Estimates from a network trained on simulations for known or invented materials (not first-principles results)

## orthorhombic YF3(010) with a hexagonal Sc5Ge3(10-10) overlayer
ML-r2SCAN+rVV10 with HSE06 band edges results
remark: this method failed a lab check
electron barrier: 2.54 eV

## cubic ZnS(100) with a cubic PdCu3(100) overlayer
ML-r2SCAN+rVV10 with HSE06 band edges results
remark: this method failed a lab check
electron barrier: 1.81 eV

## Pm-3m MgPd(110) on I4/mmm Sm2O2Te(103)
ML-r2SCAN+rVV10 with HSE06 band edges results
remark: this method failed a lab check; 4f levels left out
electron barrier: 0.69 eV

## thortveitite-type Lu2Si2O7(010) with a cubic YB12(110) overlayer
ML-r2SCAN+rVV10 with HSE06 band edges results
remark: this method failed a lab check
electron barrier: 2.16 eV

## I4/mmm La2BiO2(103) on I4/mmm Ba2ZrS4(001), fit 2
ML-r2SCAN+rVV10 with HSE06 band edges results
remark: this method failed a lab check
electron barrier: -0.57 eV

## Pm-3m Sr3SnO(100) on Ia-3 Mg3P2(110)
ML-r2SCAN+rVV10 with HSE06 band edges results
remark: this method failed a lab check
electron barrier: 0.22 eV

## tetragonal WO3(001) with a fcc Ni(110) overlayer
ML-r2SCAN+rVV10 with HSE06 band edges results
remark: this method failed a lab check
electron barrier: -0.67 eV

## trigonal HfS2(0001) with a hexagonal NbB2(11-20) overlayer
ML-r2SCAN+rVV10 with HSE06 band edges results
remark: this method failed a lab check
electron barrier: 0.25 eV

## orthorhombic As2O5(100) with a pyrite-type CuS2(100) overlayer
ML-r2SCAN+rVV10 with HSE06 band edges results
remark: this method failed a lab check
electron barrier: 0.26 eV

## P63/mmc Ta2AlC(0001) on P-3m1 MgI2(0001)
ML-r2SCAN+rVV10 with HSE06 band edges results
remark: this method failed a lab check
electron barrier: 1.14 eV

## cubic SrO(100) with an orthorhombic VB(010) overlayer
ML-r2SCAN+rVV10 with HSE06 band edges results
remark: this method failed a lab check
electron barrier: 0.45 eV

## Pm-3m VRh3(110) on R-3m CuRhO2(01-12)
ML-r2SCAN+rVV10 with HSE06 band edges results
remark: this method failed a lab check
electron barrier: 1.12 eV